The numbers that follow are not calculations or measurements: all are machine-learned estimates of what the specified method would give. Some random noise has been added.

ML-r2SCAN predicts the segregation energy (energy change on moving the dopant from inside the semiconductor to its most stable interface site) for Zn on the Ge sublattice where HfSi meets Ge(110) (remark: an idealized interface) to be -0.8 eV.
Turning to a cadmium–cobalt defect pair (Cd_B–Co_B) in c-boron nitride, the ML-HSE06 Eb (neutral defects, positive means attraction) amounts to 0.71 eV.
Density functional theory with ML-r2SCAN puts the interface segregation energy (referenced to the dopant inside the semiconductor, negative if the best interface site attracts it) for Si on a host lattice site at the Ge(111) face beneath a layer of Y₅Ge₃ (remark: an idealized interface) at about 0.0 eV.
In ML-r2SCAN, the work of separation (relaxed separated slabs minus the joined interface, per unit area, with the impurity on its preferred side) associated with Pt(001) deposited over F at a coverage of 3/4 ML on IrO₂(110) (rutile structure) (remark: not checked against measurements) is about 1.4 J m-2.
Estimated segregation energy (minimum dopant energy over interface sites minus its energy within the semiconductor) for Sb substituting for Si at the buried interface of NiGe-covered Si(111) (remark: an idealized interface) (ML-r2SCAN): -0.8 eV.
This section concerns interstitial B next to interstitial Ru in diamond cubic Si (Fd-3m), whose Eb for neutral pair from neutral constituents (> 0 is attractive) in ML-HSE06 is about 2.2 eV.
The ML-r2SCAN functional places the relaxed work of separation for Mo(110) on SiO₂(0001) (quartz structure) with H at a dose of 1.3e15 cm^-2 between them (remark: not checked against measurements) at 0.0 J m-2.
Our ML-HSE06 estimate of the defect-defect binding energy for the nearest-neighbour configuration of the La_W substitutional defect and a vacancy on the S sublattice in single-layer WS₂ (remark: all defects neutral) is 1.87 eV.
Going by ML-r2SCAN+rVV10, the impurity-modified work of separation for the Sn(100)/MoN(0001) (δ-MoN structure) stack with F impurities at 1.1e15 cm⁻² between the layers (remark: this method has passed no lab check, and failed one on pairs that react) should be 1.04 J m-2.
The entry for the In(101)/HfO₂(100) (polar orthorhombic hafnia structure) boundary decorated with 4.0 H atoms per square nanometre (remark: this method failed a lab check: a work of adhesion's change between two substrates) records the ML-r2SCAN+rVV10 work of separation (relaxed separated slabs minus the joined interface, per unit area, with the impurity on its preferred side) as 0.7 J m-2.
Density functional theory with ML-HSE06 puts the binding energy of the complex (positive if bound) for neutral defects for W_{i}–Zn_{i} in anatase titanium(IV) oxide at about 0.0 eV.
We report the ML-r2SCAN solute segregation energy (energy with the dopant at its preferred interface site less that with it in the semiconductor) for the GdSi₂/Si(100) heterointerface hosting substitutional C on the Si site (remark: an idealized interface) as -1.2 eV.
For the CuZn(110)/Sr₂TiO₄(001) (K2NiF4 structure) stack with O at a coverage of 1/3 ML between the layers (remark: this method failed a lab check: a work of adhesion's change between two substrates), the relaxed separation work expected from ML-r2SCAN+rVV10 is 0.86 J m-2.
The predicted pair binding energy (neutral charge states, negative if unbound) for Re at a site normally held by W paired with a single vanadium atom replacing W at nearest-neighbour distance in single-layer WSe₂, using ML-HSE06, is 1.2 eV.
Q: What is the ML-HSE06 binding energy (positive if they attract) (between neutral defects) for the Hf–Cu complex (Hf_Ge–Cu_Ge) in Ge (germanium)? A: about 1.2 eV.
If ML-HSE06 is used for interstitial C next to interstitial vanadium in 2H-WS2 (P63/mmc), the resulting E_bind (neutral pair from neutral constituents, isolated defects minus complex) is 1.91 eV.
System: an interstitial Ni atom trapped by a single N4V defect in Si-I; functional: ML-HSE06; interstitial binding energy (relative to the existing neutral cluster and a distant neutral interstitial, positive if bound): about 0.82 eV.
